Estimates, from a fitted model

For each compound: ML-estimated thermal conductivity [W/(cm K)]; ML-estimated heat of formation [eV/atom]; ML-estimated shear modulus [GPa]; ML-estimated average atomic volume [Å³]
Br2 Cr1 Cs2 F2, 0.0074 -2.33 9 28.2
Ag1 Ba2 Te4, 0.0223 -1.17 17 34.6
Al4 S7 Sr1, 0.0133 -1.58 22 22.2
Cs2LiGdF6, 0.0123 -3.60 19 17.84
KInO2, 0.059 -1.87 53 14.34
F4 Ni1 Rb2 (P21/c), 0.0202 -2.71 23 16.60
BiTiP0.97As0.03O6, 0.0183 -2.45 51 12.86
LiLu0.3Y0.7F4 (I41/a), 0.0451 -4.05 36 11.87
Al1 Ge1 Te3, 0.0105 -0.34 16 29.6
Ba1 In2 S6 Si1, 0.0077 -1.19 20 24.3
Rb4 Te4 Zr1, 0.0060 -1.21 5.5 44.5
La1 S14 Ta5, 0.0133 -1.21 31 20.9
Zr0.9Ti0.1CoSb, 0.119 -0.77 80 18.46
Cd0.06Hg0.94Se, 0.0092 -0.25 15 28.1
K7Te3Br19, 0.00487 -1.16 7.0 33.9
NaCeTi2O6, 0.0222 -3.34 90 11.66
Ag1 In2 Li1 S4, 0.0195 -0.81 17 23.3
Li1.96ZrAg0.04WO6 (R3), 0.0298 -2.75 64 10.77
LiY0.39Lu0.61F4, 0.0410 -4.04 36 11.74
Al3 O12 Sm4 Tb1, 0.0292 -3.74 100 11.56
Mg3Sb1.97Te0.03, 0.0157 -0.49 15 26.3
K2ZnTe1.85Se0.15, 0.0093 -1.02 9 35.2
CeOSbS1.4Se0.6, 0.0083 -1.87 28 21.9
As12 Ca1 Ru4, 0.0348 -0.44 68 18.08